Estimated by a model fitted to DFT

ML-r2SCAN+rVV10 gives the Ti2C(100)/Ag3Sn(001) interface a work of separation (WoS) of 2.31 J/m². ML-r2SCAN+rVV10 predicts that the CaBr2(010)/K2O(110) interface has a work of separation (WoS) of 0.89 J/m². ML-r2SCAN+rVV10 gives P3121 IrGe4(0001) on Pnma Sr2Ge(100) (remark: this method failed a lab check: work of separation) a work of separation (WoS) of 1.77 J/m². ML-r2SCAN+rVV10 predicts that the ScF3(110)/Bi2In4S9(001) interface has a work of separation (WoS) of 0.9 J/m². ML-r2SCAN+rVV10 gives the Cs2PbCl6(100)/SrSb2O6(10-12) interface a work of separation (WoS) of 0.34 J/m². ML-r2SCAN+rVV10 gives Pnma CoB(110) on Pnma SrZrO3(010) (remark: this method failed a lab check: work of separation) a work of separation (WoS) of 2.34 J/m². ML-r2SCAN+rVV10 predicts that Cmcm ZrGe2(010) on P6/mmm NbAu2(10-11) has a work of separation (WoS) of 3.02 J/m². ML-r2SCAN+rVV10 predicts that the Nb4AlC3(0001)/YbSi2(11-20) interface has a work of separation (WoS) of 3.15 J/m². ML-r2SCAN+rVV10 predicts that the Ti3O(10-11)/Au(111) interface has a work of separation (WoS) of 4.05 J/m². ML-r2SCAN+rVV10 gives Pmc21 AlGaN2(100) [wurtzite (11-20)] on I41/amd HfSiO4(110) a work of separation (WoS) of 1.39 J/m². ML-r2SCAN+rVV10 predicts that the Au(111)/LiC(011) interface (remark: this method failed a lab check: work of separation) has a work of separation (WoS) of 1.01 J/m². ML-r2SCAN+rVV10 gives P63/mmc Re(0001) on R-3 La4Ti3O12(0001) (remark: this method failed a lab check: work of separation) a work of separation (WoS) of 1.61 J/m². ML-r2SCAN+rVV10 predicts that the AlSb(111)B/cubic C(111) interface has a work of separation (WoS) of 3.33 J/m². ML-r2SCAN+rVV10 predicts that Fm-3m YB12(110) on P63/mmc Nb2GaC(0001) has a work of separation (WoS) of 5.1 J/m². ML-r2SCAN+rVV10 gives Pm-3m KMgF3(100) on R-3m NaLuS2(10-14) a work of separation (WoS) of 0.84 J/m². ML-r2SCAN+rVV10 gives the RuAl(111)/HfO2(010) [Pbca] interface (remark: this method failed a lab check: work of separation) a work of separation (WoS) of 2.22 J/m². ML-r2SCAN+rVV10 gives R-3m Bi(01-12) on R-3 CaSnO3(10-14) (remark: this method failed a lab check: work of separation) a work of separation (WoS) of 0.48 J/m². ML-r2SCAN+rVV10 predicts that the Fe(111)/HoRh(111) interface has a work of separation (WoS) of 3.7 J/m². ML-r2SCAN+rVV10 gives the TiGe2(111)/Ni(111) interface a work of separation (WoS) of 3.02 J/m². ML-r2SCAN+rVV10 predicts that the Na(100)/SrCl2(110) interface (remark: this method failed a lab check: work of separation) has a work of separation (WoS) of 0.27 J/m². ML-r2SCAN+rVV10 predicts that the CuSe2(010)/Sb2Te3(0001) interface (remark: this method failed a lab check: work of separation) has a work of separation (WoS) of 0.32 J/m². ML-r2SCAN+rVV10 predicts that the YZn(111)/Ir(111) interface has a work of separation (WoS) of 4.26 J/m². ML-r2SCAN+rVV10 predicts that the Nb2GaC(0001)/Tb(10-11) interface has a work of separation (WoS) of 3.07 J/m². ML-r2SCAN+rVV10 predicts that the NaCl(100)/LaSF(001) interface has a work of separation (WoS) of 0.7 J/m².